crystal & space group & case & functional & remark & result \\
\hline
Tm$_{2}$MgC & R-3m, #166 & (0001) face & ML-DFT (PBEsol) & - & surface energy 0.88 J/m² \\
CsTlMgBr6 & P312 & - & ML-r2SCAN+rVV10 & - & bulk modulus 15.6 GPa \\
perovskite SmCrO$_{3}$ & - & - & ML-r2SCAN+U & without LO-TO splitting & highest zone-center phonon frequency 709 cm⁻¹ \\
BaCo2O4 & C222 & - & ML-r2SCAN meta-GGA & - & mean electron effective mass 9.6 electron masses \\